Note: every value here is a machine-learned estimate of the named method's result; none was calculated or measured. Some random noise has been added.

At the ML-predicted HSE06 level, the binding energy (drop in energy from two distant neutral defects to one neutral pair) for a complex of the La-on-Ga substitution and the W_i defect at nearest-neighbour separation in In0.5Ga0.5As, with In and Ga in alternate (001) planes (the real alloy is mostly random) is about 0.87 eV.
The ML-predicted r2SCAN data give the bulk-to-interface transfer energy (dopant energy at the best interface site minus that in the semiconductor) for a substitutional Sn atom at the interface of Ge(110) with an overlayer of Li (bcc) (remark: an idealized interface) as about -0.4 eV.
The predicted relaxed separation work (lower of the values for leaving the impurity on the film or on the substrate) for the RuAl(110)/α-MoB-type WB(112) interface after the addition of H at a coverage of 0.83 ML (remark: not checked against measurements), using ML-predicted r2SCAN, is about 2.0 J/m².
Our ML-predicted r2SCAN estimate of the interfacial segregation energy (energy at the preferred interface site, taking the semiconductor interior as zero) for an interstitial N atom where HfRu (relaxed from COD 1538250) meets Si(110) (remark: an idealized interface) is -3.1 eV.
